Formula; Symmetry; Method; Stiffness coefficient c33 [GPa]
WPtAu; Cmcm; ML-r²SCAN; 357
YNiZn; C2; ML-r²SCAN; 131
NiRuP6; C2/m; ML-r²SCAN; 297
MgSn2Se4; C2; ML-r²SCAN+rVV10; 36
Gd3CrN5; I4/mcm; ML-r²SCAN; 290
Ca3In2Zn4; C2/m; ML-r²SCAN; 73
Ti2Fe3Co8Si3; P4/mmm; ML-r²SCAN; 327
Sc3TaCo4; P4/mmm; ML-r²SCAN; 231
MnNiRhCu; Pmmm; ML-r²SCAN; 245
Na5InS4; P21/m; ML-r²SCAN+rVV10; 48
BaSr2MgNi2O6; Cccm; ML-r²SCAN; 180
CrNi5Pd2; I4/mmm; ML-r²SCAN; 250
Ti4TaPd3; P4/mmm; ML-r²SCAN; 193
CsRb3Li2Fe2F12; P-1; ML-r²SCAN+U; 61
LiMnSn2; P4/mmm; ML-r²SCAN; 89
BaYGa2; R3m; ML-r²SCAN; 64
Al12GaCu4Pd7; P3; ML-r²SCAN; 245
Sc2SnNbO; P4/mmm; ML-r²SCAN; 218
La3MoO6; Cmc21; ML-r²SCAN+U; 200
Li8HfO6; R-3; ML-r²SCAN; 202
OBi6Ir; P3; ML-r²SCAN; 51
Ca3Ni3Ge2; Pnma; ML-r²SCAN; 96
GeRu2O5; Pmn21; ML-r²SCAN; 348
Li7Nb12O24; P-1; ML-r²SCAN; 193
NbIrS4; Pmn21; ML-r²SCAN+rVV10; 45
Sr7CaIr2O12; R32; ML-r²SCAN; 224
CsAu (caesium auride); P212121; ML-r²SCAN+rVV10; 20
Mg2CoAu; P4/mmm; ML-r²SCAN; 116
SrAl(AsO4)2; C2/m; ML-r²SCAN+U; 120
CsInBi; P4/nmm; ML-r²SCAN+rVV10; 22
HfCu3N26; I4/mmm; ML-r²SCAN; 59
Zr8Zn16Pd35Rh5; P42/mmc; ML-r²SCAN; 224